Neural-network predictions for materials that may not exist.

amorphous Si5Ga8Se87 by an ML model of a learned potential → density 4.04 g/cm³